ML estimates for possibly hypothetical materials (not first-principles results):

copper stannate [I-4] by ML-r2SCANh → estimated lowest direct bandgap 2.4 eV
SrMg5Se6 [C2/m] by ML-r2SCAN+rVV10 → estimated lowest direct bandgap 2.7 eV
AgCr2BF10 [Cmmm] by ML-HSE06 hybrid DFT → estimated lowest direct bandgap 3.9 eV
PdScLiCs4F10 [Fm-3m] by ML-r2SCAN meta-GGA → estimated lowest direct bandgap 2.3 eV
Sr2SiS8O28 [P2_1/c] by ML-HSE06 hybrid DFT → estimated lowest direct bandgap 7.3 eV
NbScMg2O6 [P-1] by ML-r2SCAN+U → estimated lowest direct bandgap 4.2 eV
Nb2Ba2O7 [P-1] by ML-HSE06 hybrid DFT → estimated lowest direct bandgap 5.9 eV
Hf2MoO7 [Pc] by ML-r2SCAN+rVV10 → estimated lowest direct bandgap 2.4 eV
Sc3Al2Tl2InO12 [C2/m] by ML-r2SCAN meta-GGA → estimated lowest direct bandgap 2.2 eV
Y2NaRbO4 [P6_3/mmc] by ML-HSE06 hybrid DFT → estimated lowest direct bandgap 5.5 eV
KBC4N4 [I4_1/a] by ML-HSE06 hybrid DFT → estimated lowest direct bandgap 8.1 eV
MnRbP2O7 [C2] by ML-HSE06 hybrid DFT → estimated lowest direct bandgap 3.0 eV
WBa2O3F4 [Cc] by ML-HSE06 hybrid DFT → estimated lowest direct bandgap 5.4 eV
Ba2SiTe5 [Cm] by ML-r2SCAN+rVV10 → estimated lowest direct bandgap 0.7 eV
AgCuRuF6 [P-1] by ML-r2SCAN+U → estimated lowest direct bandgap 0.5 eV
CoMoBaKO6 [F-43m] by ML-r2SCAN meta-GGA → estimated lowest direct bandgap 1.1 eV
P3N3H3F3 [Cmc2_1] by ML-HSE06 hybrid DFT → estimated lowest direct bandgap 7.0 eV
Gd3(AlO3)Se3 [P-1] by ML-r2SCAN meta-GGA → estimated lowest direct bandgap 2.2 eV
GeV2O7 [P-42_1m] by ML-r2SCAN+rVV10 → estimated lowest direct bandgap 2.4 eV
AgIn2CaAsSe5 [P2_1/m] by ML-r2SCAN meta-GGA → estimated lowest direct bandgap 0.6 eV
LiBiO2(ONi)2 [C2/c] by ML-HSE06 hybrid DFT → estimated lowest direct bandgap 2.8 eV
Cs2KLaAs2 [Ibam] by ML-r2SCAN+rVV10 → estimated lowest direct bandgap 1.4 eV
Ga3AlSe6 [P2/m] by ML-HSE06 hybrid DFT → estimated lowest direct bandgap 2.0 eV
CrAu2LuO6 [P-1] by ML-r2SCAN+U → estimated lowest direct bandgap 1.0 eV